Estimated by a model fitted to DFT

| Compound | Method | Remark | Work of separation [J/m²] |
|---|---|---|---|
| Pm-3m PrMg(110) on Im-3m Cr(110) | estimated r2SCAN+rVV10 | - | 2.52 |
| rhodium(001)/tungsten trioxide (−101) | estimated r2SCAN+rVV10 | this method failed a lab check: a work of adhesion's change between two substrates | 0.99 |
| cubic Mo₃Ge(100) on hexagonal osmium(10-11) | estimated r2SCAN+rVV10 | - | 5.38 |
| orthorhombic thallium fluoride (100) on tetragonal NiSi₃P₄(100) | estimated r2SCAN+rVV10 | - | 0.27 |